Rough figures, taken from calculations and perturbed at random

Calculations on P_Si + V_Si complex [-2] in 4H-SiC (unpaired electrons: 1) with approximate HSE06 yield a migration barrier (within the (0 0 1) plane) of 3.93 eV. Calculations on the -1 state of Sc_Zn–V_Zn pair in ZnS (F-43m) (zinc-blende) with approximate HSE06 yield a kinetic barrier to long-range diffusion (in all three dimensions) of 0.85 eV.